Estimates, from a fitted model

ML-estimated static dielectric constant [scandium gallium oxide (Sc$_3$GaO$_6$)] = 16.8